Surrogate-model predictions

A Zr_Zn-Cu_Zn pair in zinc-blende ZnS in F-43m was studied in ML-predicted HSE06 hybrid DFT, where its association energy (isolated defects minus complex) for (Cu_Zn–Zr_Zn)^• from Cu_Zn′ + Zr_Zn^•• equals 0.95 eV.

A Ta_Hf-P_O pair in ferroelectric orthorhombic hafnium(IV) oxide was studied in ML-estimated HSE06 hybrid DFT, where its association energy (isolated defects minus complex) for (P_O–Ta_Hf)^•••••• from P_O^••••• + Ta_Hf^• equals -0.39 eV.

Within ML-HSE06 hybrid DFT, Lu on In's site next to Re on In's site in zinc-blende InP in F-43m is found to have an association energy (isolated defects minus complex) for neutral defects of 0.07 eV.

An O_Si-Ge_Si pair in 4H-carborundum was studied in estimated HSE06 hybrid DFT, where its association energy (isolated defects minus complex) for E_F = E_v + E_g/2 equals 0.24 eV.

Within surrogate HSE06 hybrid DFT, a V_Al-Fe_Al pair in α-aluminum(III) oxide is found to have an association energy (isolated defects minus complex) for (Fe_Al–V_Al)′′′′ from Fe_Al′ + V_Al′′′ of -0.97 eV.

A Ge_Cu-Al_Cu pair in cuprite (red copper oxide) was studied in ML-HSE06 hybrid DFT, where its association energy (isolated defects minus complex) for (Al_Cu–Ge_Cu)^× from Al_Cu^× + Ge_Cu^× equals 0.26 eV.

A Cr_i-Zn_Si pair in β-trisilicon tetranitride was studied in ML-estimated HSE06 hybrid DFT, where its association energy (isolated defects minus complex) for neutral defects equals 6.06 eV.

A Li_i-Se_C pair in carbon in Fd-3m was studied in ML-HSE06 hybrid DFT, where its association energy (isolated defects minus complex) for neutral defects equals 2.37 eV.

Within surrogate HSE06 hybrid DFT, a Sr_Ge-Si_Ge pair in rutile germanium(IV) oxide in P42/mnm is found to have an association energy (isolated defects minus complex) for neutral defects of 0.55 eV.

Mg on In's site next to interstitial Cl in bixbyite In2O3 in Ia-3 was studied in ML-predicted HSE06 hybrid DFT, where its association energy (isolated defects minus complex) for (Mg_In–Cl_i)^• from Mg_In^× + Cl_i^• equals 0.61 eV.

Within ML-estimated HSE06 hybrid DFT, a Zn_Y-Be_Y pair in cubic yttrium sesquioxide is found to have an association energy (isolated defects minus complex) for n-type limit, E_F = E_c of -0.35 eV.

Within ML-HSE06 hybrid DFT, interstitial F next to interstitial Mn in diamond cubic Si in Fd-3m is found to have an association energy (isolated defects minus complex) for (F_i–Mn_i)^• from F_i^• + Mn_i^× of 1.26 eV.

An O_N-Cd_Al pair in 2H-aluminium nitride was studied in surrogate HSE06 hybrid DFT, where its association energy (isolated defects minus complex) for n-type limit, E_F = E_c equals 0.39 eV.

A V_Zr-Cu_Zr pair in baddeleyite (zirconium(IV) oxide) was studied in estimated HSE06 hybrid DFT, where its association energy (isolated defects minus complex) for (Cu_Zr–V_Zr)′′′′′ from Cu_Zr′ + V_Zr′′′′ equals 0.4 eV.

Vanadium at an interstitial site adjacent to yttrium replacing silicon in disilicon dinitride oxide in Cmc21 was studied in ML-HSE06 hybrid DFT, where its association energy (isolated defects minus complex) for (Y_Si–vanadium_i)′ from Y_Si′ + vanadium_i^× equals 0.62 eV.

Within ML-estimated HSE06 hybrid DFT, a Na_i-Mg_Mo pair in molybdenite (moly disulfide) in P63/mmc is found to have an association energy (isolated defects minus complex) for (Mg_Mo–Na_i)^× from Mg_Mo′ + Na_i^• of 0.63 eV.

Within ML-predicted HSE06 hybrid DFT, a Zr_Ga-As_Zn pair in indium gallium zinc oxide in P2/m (ordered alloy) is found to have an association energy (isolated defects minus complex) for (As_Zn–Zr_Ga)^•••• from As_Zn^••• + Zr_Ga^• of -0.73 eV.

A Li_i-K_Sn pair in rutile tin(IV) oxide was studied in ML-predicted HSE06 hybrid DFT, where its association energy (isolated defects minus complex) for (K_Sn–Li_i)^× from K_Sn′ + Li_i^• equals 0.96 eV.

F on Se's site next to interstitial Na in 2H-WSe2 in P63/mmc was studied in estimated HSE06 hybrid DFT, where its association energy (isolated defects minus complex) for (F_Se–Na_i)^× from F_Se′ + Na_i^• equals 0.69 eV.

Within ML-predicted HSE06 hybrid DFT, a P_O-Mg_Be pair in wurtzite beryllium monoxide in P63mc is found to have an association energy (isolated defects minus complex) for E_F = E_v + E_g/2 of 0.28 eV.

Within estimated HSE06 hybrid DFT, a Ti_Zr-Ga_Zr pair in ordered Hf0.5Zr0.5O2 in Pc (ordered alloy) is found to have an association energy (isolated defects minus complex) for (Ga_Zr–Ti_Zr)′′ from Ga_Zr′ + Ti_Zr′ of -0.05 eV.

Within ML-estimated HSE06 hybrid DFT, a V_B-P_B pair in c-boron monoarsenide is found to have an association energy (isolated defects minus complex) for (P_B–V_B)^• from P_B^•• + V_B′ of 1.52 eV.

Within ML-estimated HSE06 hybrid DFT, Zn on Mg's site next to interstitial F in MgO in Fm-3m is found to have an association energy (isolated defects minus complex) for (Zn_Mg–F_i)^× from Zn_Mg^× + F_i^× of 0.57 eV.

Within ML-estimated HSE06 hybrid DFT, a V_O-Zr_Si pair in hafnium(IV) silicate in I41/amd is found to have an association energy (isolated defects minus complex) for (Zr_Si–V_O)^•• from Zr_Si^× + V_O^•• of 1.08 eV.

A H_i-S_O pair in A-lanthanum sesquioxide was studied in ML-HSE06 hybrid DFT, where its association energy (isolated defects minus complex) for (S_O–H_i)^• from S_O^× + H_i^• equals 0.5 eV.

Within ML-estimated HSE06 hybrid DFT, La on Ga's site next to interstitial Ga in wurtzite GaN in P63mc is found to have an association energy (isolated defects minus complex) for (La_Ga–Ga_i)^••• from La_Ga^× + Ga_i^••• of 0.96 eV.

A Ga_Sr-As_Ti pair in tetragonal strontium titanium trioxide in I4/mcm was studied in ML-HSE06 hybrid DFT, where its association energy (isolated defects minus complex) for (As_Ti–Ga_Sr)′′ from As_Ti′ + Ga_Sr′ equals 0.15 eV.

A Li_Ga-K_Ga pair in ZB gallium monoarsenide was studied in ML-HSE06 hybrid DFT, where its association energy (isolated defects minus complex) for n-type limit, E_F = E_c equals -0.92 eV.

Within surrogate HSE06 hybrid DFT, a Cl_i-C_O pair in ceria (ceric oxide) in Fm-3m is found to have an association energy (isolated defects minus complex) for (C_O–Cl_i)′′ from C_O′′ + Cl_i^× of 0.72 eV.

Within estimated HSE06 hybrid DFT, a Sc_Ga-As_O pair in monoclinic gallium sesquioxide is found to have an association energy (isolated defects minus complex) for (As_O–Sc_Ga)′ from As_O′ + Sc_Ga^× of -0.25 eV.

Within ML-HSE06 hybrid DFT, a Cr_i-Br_Ge pair in diamond-cubic germanium in Fd-3m is found to have an association energy (isolated defects minus complex) for neutral defects of 1.23 eV.

Within ML-estimated HSE06 hybrid DFT, a Be_i-V_Ga pair in zinc-blende gallium monophosphide in F-43m is found to have an association energy (isolated defects minus complex) for (V_Ga–Be_i)^× from V_Ga′′ + Be_i^•• of 3.18 eV.